Crystal & Symmetry & Functional & Remark & Highest phonon wavenumber at q = 0 (without LO–TO splitting) [cm⁻¹] \\
\hline
Cs₂MnTe₂ & Ibam, no. 72 & ML-r²SCAN+rVV10 & without LO-TO splitting & 193 \\
Sr₂YBiSe₅ & P4/mmm, no. 123 & ML-DFT (r2SCAN) & without LO-TO splitting & 213 \\
Y₈CAs₃Te₄ & R3̄m, no. 166 & ML-DFT (r2SCAN) & without LO-TO splitting & 323 \\
ordered Ga₀.₂Al₀.₈N & F4̄3m, no. 216 & ML-DFT (r2SCAN) & without LO-TO splitting & 769 \\
BaZrSiW7Se19 & Amm2 & ML-r²SCAN+rVV10 & without LO-TO splitting & 385 \\
LuWN₃ & C2/c, no. 15 & ML-hybrid DFT (HSE06) & without LO-TO splitting & 1051 \\
LiZn₂AlS₄ & Pc, no. 7 & ML-DFT (r2SCAN) & without LO-TO splitting & 452 \\
beta-K₂Hg₃Ge₂S₈ & - & ML-r²SCAN+rVV10 & without LO-TO splitting & 418 \\
Cu₂Ga₂Te₃Se & C2, no. 5 & ML-r²SCAN+rVV10 & without LO-TO splitting & 229 \\
YSc₃O₆ & P1̄, no. 2 & ML-DFT (r2SCAN) & without LO-TO splitting & 678 \\
Pb₃SnO₅ & P2₁, no. 4 & ML-DFT (r2SCAN) & without LO-TO splitting & 648 \\
Sn₂₁O₈ & I4/m, no. 87 & ML-DFT (r2SCAN) & without LO-TO splitting & 465 \\